formula; symmetry; method; average electron effective mass [m_e]
Fr₃MnO₄; Imm2; ML-r2SCAN+U; 6.5